Estimates from a network trained on simulations for known or invented materials (not simulated directly)

According to ML-DFT-r2SCAN, Zr6Nb2CoP3 (P4/mmm) has a phonon free energy at 100 K of 33.8 meV per atom. According to ML-DFT-r2SCAN, monoclinic BiCuS₃ (Pm) has a phonon free energy at 100 K of 27.9 meV per atom. According to ML-r2SCAN+rVV10, Mo2Se3S (P-6m2) has a phonon free energy at 100 K of 39.5 meV per atom. At the ML-DFT-r2SCAN level, BaAuF5 (Pbcm) shows a phonon free energy at 100 K of 40.1 meV per atom.